Machine-learning estimates, not calculations

[ML-r2SCAN+rVV10] CsICl₂(011̄2) [R3̄m] covered by Co₂MnGe(110) [Fm3̄m] (remark: this method failed a lab check: work of separation): ideal work of separation = 1.18 J/m^2
[ML-r2SCAN+rVV10] NaLuS₂(101̄4) [R3̄m] covered by VB₂(101̄1) [P6/mmm] (remark: this method failed a lab check: work of separation): ideal work of separation = 0.91 J/m^2
[ML-r2SCAN+rVV10] SrAs(101̄0) [P6̄2m] covered by Cu₂CdSiSe₄(010) [Pmn2₁]: ideal work of separation = 0.92 J/m^2
[ML-r2SCAN+rVV10] K₂SnCl₆(110) [Fm3̄m] covered by BeSiN₂(010) [Pna2₁]: ideal work of separation = 0.47 J/m^2
[ML-r2SCAN+rVV10] Sr₃BiN(100) [Pm3̄m] covered by HfW₂(100) [Fd3̄m] (remark: this method failed a lab check: work of separation): ideal work of separation = 2.56 J/m^2
[ML-r2SCAN+rVV10] MgAu(100) [Pm3̄m] covered by V₃Ge(100) [Pm3̄n]: ideal work of separation = 3.12 J/m^2
[ML-r2SCAN+rVV10] W₂C(101) [Pbcn] covered by CoPt(101) [P4/mmm]: ideal work of separation = 4.04 J/m^2
[ML-r2SCAN+rVV10] ZrO₂(111) [Fm3̄m] covered by LaAlO₃(101̄1) [R3̄c]: ideal work of separation = 0.99 J/m^2
[ML-r2SCAN+rVV10] RhTe(101̄1) [P6₃/mmc] covered by PtIn₂(111) [Fm3̄m]: ideal work of separation = 1.68 J/m^2
[ML-r2SCAN+rVV10] InTe(111) [Fm3̄m] covered by TiRu(100) [Pm3̄m]: ideal work of separation = 2.56 J/m^2
[ML-r2SCAN+rVV10] NaCl(100) [Fm3̄m] covered by AlSb(100) [F4̄3m]: ideal work of separation = 0.28 J/m^2
[ML-r2SCAN+rVV10] SrMg₂Sb₂(101̄1) [P3̄m1] covered by Nb₃B₂(100) [P4/mbm] (remark: this method failed a lab check: work of separation): ideal work of separation = 1.67 J/m^2
[ML-r2SCAN+rVV10] CrN(100) [Fm3̄m] covered by Fe(100) [Im3̄m] (remark: this method failed a lab check: work of separation): ideal work of separation = 3.63 J/m^2
[ML-r2SCAN+rVV10] P4/mmm TiAl(001) on F-43m BAs(110) (remark: this method failed a lab check: work of separation): ideal work of separation = 3.84 J/m^2
[ML-r2SCAN+rVV10] Fd-3m ZrW2(100) on Fdd2 Ag2O3(010) (remark: this method failed a lab check: work of separation): ideal work of separation = 9.95 J/m^2
[ML-r2SCAN+rVV10] Pbam Y4C5(010) on P63/mmc Tm(0001): ideal work of separation = 3.01 J/m^2